Learned estimates of DFT results for known or invented materials

We ran ML-HSE06+SOC on the interface of ZnCdSe (Zn content 56.25%) with CdMgSe (Cd content 56.25%) (substrate: Zn0.125Cd0.875Se(001)) (remark: this method failed a lab check) and found that its valence band offset (Zn0.5625Cd0.4375Se relative to Cd0.5625Mg0.4375Se) is 0.42 eV.
When AuAl2(111)/MoSi2N4 monolayer is calculated with ML-r2SCAN+rVV10 with HSE06 band edges (remark: this method failed a lab check), the n-type SBH is 0.35 eV.